Crystal & Space group & Functional & Remark & Minimum lattice thermal conductivity [W/(m·K)] \\
\hline
SrV4Mo3PdAu3 & P-1 & ML-DFT (r2SCAN) & probably metallic, and in good metals electrons carry most of the heat & 0.698 \\
BaRh3O4 & Pm-3n & ML-DFT (r2SCAN) & probably metallic, and in good metals electrons carry most of the heat & 1.25 \\
CdGa4Sb4S & R3m & ML-r2SCAN+rVV10 & - & 0.546 \\
YPd4Zn2Al & R-3m & ML-DFT (r2SCAN) & probably metallic, and in good metals electrons carry most of the heat & 0.672 \\
RbSbTeO6 & Cc & ML-DFT (r2SCAN) & - & 0.84 \\
CoIr2O4 & C2/c & ML-r2SCAN+U & - & 1.09 \\
LiMgGeSe3 & C2/m & ML-r2SCAN+rVV10 & - & 0.613 \\
Ag2InSbSe4 & P1 & ML-r2SCAN+rVV10 & - & 0.368 \\
SrAu2SnGe & P4/nmm & ML-DFT (r2SCAN) & probably metallic, and in good metals electrons carry most of the heat & 0.446 \\
C14H18N12S8Zn & P-1 & ML-r2SCAN+rVV10 & - & 0.742 \\
Y6NiSe5 & C2/m & ML-DFT (r2SCAN) & probably metallic, and in good metals electrons carry most of the heat & 0.695 \\
Cs3AuO2 & P21/c & ML-r2SCAN+rVV10 & - & 0.293 \\
TiZn3 & Pm-3m & ML-DFT (r2SCAN) & probably metallic, and in good metals electrons carry most of the heat & 0.95 \\
BaPd(CO3)F2 & Pbcm & ML-DFT (r2SCAN) & - & 0.85 \\
Zr2Al3ZnSiPt9 & Amm2 & ML-DFT (r2SCAN) & probably metallic, and in good metals electrons carry most of the heat & 0.825 \\
LiAg5Cd4 & P-1 & ML-DFT (r2SCAN) & probably metallic, and in good metals electrons carry most of the heat & 0.531 \\